Surrogate-model predictions for known or invented materials (not simulated directly)

Calculations on RaRe2O8 (P-3m1) (at 300 K) with ML-r²SCAN yield a median heat-carrier speed of 1.49 km/s. With ML-r²SCAN, we obtain for La12Y2LuAl4Pt (Amm2, no. 38) a D_calc of 6.24 g/cm^3. Calculations on Mn2FeS3O8 (R-3m, no. 166) with ML-r2SCAN+U and HSE06 yield a strongest infrared line wavenumber of 845 cm-1. With ML-r²SCAN, we obtain for MgIrPtAl (F-43m, no. 216) a universal anisotropy index A^U of 5.2.